These calculated values have been blurred a little, so none is exact.

For diffusion of nickel-site silver via nickel vacancies in Ni (nickel), the vacancy formation energy (E_vf) at the approximate r2SCAN level of theory is about 1.5 eV.
The VBO (first layer − the second layer) obtained with approximate HSE06 + SOC for Zn0.5625Cd0.4375Se/CdSe on MgS0.0625Se0.9375(001) is -0.23 eV.
With the approximate r2SCAN functional, the free energy of solute segregation to grain boundaries for Y-doped Al at 600 K works out to -0.6 eV.
Entry for diffusion of titanium-site aluminum via titanium vacancies in hcp titanium (P63/mmc, no. 194): approximate r2SCAN upper limit of the migration energy for three-dimensional diffusion = about 1.2 eV.
Approximate HSE06 | a defect pair of silicon at the aluminum position and a vacancy on the oxygen sublattice in theta-aluminum(III) oxide (C2/m, no. 12) | metastable (−2/−3) level's depth below the conduction band minimum | -0.04 eV
Here the (0/−2) level relative to the valence band maximum for a defect pair of nitrogen at the oxygen position and yttrium at the hafnium position in polar orthorhombic hafnium(IV) oxide (Pca21, no. 29) is given by approximate HSE06 as about 2.22 eV.
The (+1/0) level relative to the valence band maximum for a defect pair of arsenic at the silicon position and fluorine at the carbon position in 4H-carborundum (P63mc, no. 186), according to approximate HSE06, is about 2.66 eV.
Question: For substitutional Sb on the As or P site at the In0.5Ga0.5P/GaAs(001) heterointerface (1.56×10¹⁴/cm²), what is the shift in band alignment of In0.5Ga0.5P with respect to GaAs in approximate HSE06? Answer: 0.02 eV.
Our approximate r2SCAN estimate of the upper limit of the migration energy for three-dimensional diffusion for interstitial tantalum (Ta(i)) diffusion in GaN (gallium mononitride) (+2 charge state, unpaired electrons: 1) is 1.9 eV.
For C on Si's site next to P on Si's site in alpha-quartz SiO2 (P3221) (remark: the host may rearrange around C_Si–P_Si(-1)), we find the approximate PBE0 pair binding energy (energy released on pairing) for (C(Si)–P(Si))^{-1} from C(Si)^{0} + P(Si)^{-1} to be about 1.48 eV.
In the approximate r2SCAN+rVV10 with HSE06 band edges description of monolayer phosphorene stacked on monolayer MgPSe3 (remark: this method failed a lab check: barrier for holes), the VBO (bottom layer − the top layer) is about -1.1 eV.
The (+1/0) level relative to the valence band maximum that approximate r2SCAN assigns to O vacancy in hexagonal La2O3 (P-3m1) is about 3.37 eV.
The approximate HSE06 functional places the dopant energy at the interface relative to that in bulk GaN for substitutional Zn on the Al or Ga site at the AlN/GaN(0001) heterointerface (2.85×10¹⁴/cm²) at -0.05 eV.
